MgS–Al0.625Ga0.375As0.6875P0.3125 heterointerface on GaAs(110) | ML-HSE06 + spin-orbit coupling (remark: this method failed a lab check) | valence band offset (MgS relative to Al0.625Ga0.375As0.6875P0.3125) -2.29 eV